Within ML-r²SCAN, LaEr3Rh2 (C2/m) is found to have a ħω_p of 2.4 eV.

Within ML-r²SCAN, from the Fermi surface, the Co-Ir compound Co3Ir2 (I4/mmm) is found to have a ⟨ħω_p⟩ of 6.3 eV.

AlFe2Co7B9 (aluminum iron cobalt boride) (Immm) was studied in ML-r²SCAN, where its ħω_p equals 2.2 eV.

Within ML-r²SCAN, the Y-Cu compound Y8Cu (P-62m) is found to have a ħω_p of 1.7 eV.